Estimated by a model fitted to DFT

fcc Rh(110) on top of pyrite-type CuS2(100) | ML-r²SCAN+rVV10 | work of separation W_sep: 2.83 J/m2